Estimates from a network trained on simulations for known or invented materials (not first-principles results).

amorphous Ba54Si29N17 oxide was studied in ML-r2SCAN (remark: a learned potential made the glass), where its static dielectric constant equals 12.2.

a-Si$_{0.85}$B$_{0.07}$Ca$_{0.08}$O$_{1.565}$N$_{0.213}$ was studied in ML-r²SCAN with HSE06's shift (remark: a learned potential made the glass; this method failed a lab check), where its estimated Tauc gap energy E$_{T}$ equals 6.20 eV.

Within ML-r²SCAN+rVV10, a-Nb$_{22}$Si$_{10}$Te$_{52}$Se$_{16}$ (remark: a learned potential made the glass) is found to have a formation energy per atom of -0.30 eV atom⁻¹.

the orthorhombic CoAsS(010)/hexagonal LiPd(10$\bar{1}$1) interface was studied in ML-r²SCAN+rVV10 (remark: this method failed a lab check), where its interfacial work of separation equals 1.98 J/m2.

Within ML-r²SCAN+rVV10, CuZn(110) on a Ti-ended Ti$_{2}$SnC(0001) substrate (remark: this method failed a lab check) is found to have an interfacial work of separation of 4.01 J/m2.

Within ML-r2SCAN, Ca$_{7}$Ba$_{6}$H$_{26}$ (space group C2/m) is found to have a B$_{0}$ of 36.4 GPa.

The (1$\bar{2}$0) face of Ti$_{7}$N$_{8}$ (space group P$\bar{1}$) was studied in ML-r2SCAN, where its E$_{vac}$ − E$_{F}$ equals 3.18 eV.

Mg$_{3}$Si (space group Pm$\bar{3}$m) was studied in ML-r2SCAN, where its estimated VBM–CBM gap equals 0.00 eV.

amorphous Si74Al14B12 oxynitride with 29% N was studied in ML-r²SCAN+rVV10 (remark: a learned potential made the glass), where its mass density equals 2.50 g/cm³.

Within ML-r2SCAN, Ti2Cu3 on AlP(110) is found to have an interfacial energy γ of 0.14 J/m2.

In$_{0.125}$Ga$_{0.875}$As/ZnS$_{0.25}$Se$_{0.75}$, pseudomorphic on InP(001) was studied in ML-HSE06+SOC (remark: this method failed a lab check), where its electron barrier from In$_{0.125}$Ga$_{0.875}$As into ZnS$_{0.25}$Se$_{0.75}$ equals 0.47 eV.

Sr$_{63}$Fr (space group Fm$\bar{3}$m) was studied in ML-PBEsol, where its E$_{f}$ equals 0.01 eV atom⁻¹.

Within ML-r2SCAN, a (010)-oriented UP2O7 surface (space group P1) (from the bulk band edges) is found to have an ionization energy of 6.71 eV.

Within ML-HSE06, BH3Se (space group Pmc21) is found to have an estimated VBM–CBM gap of 5.21 eV.

In$_{8}$SiGe$_{3}$Se$_{20}$ (space group P1) was studied in ML-r²SCAN+rVV10, where its effective mass of holes equals 2.25 m_e.

Within ML-r2SCAN, the (10-10) surface of PrBi3 (space group P63/mmc) is found to have a surface energy σ of 0.37 J/m2.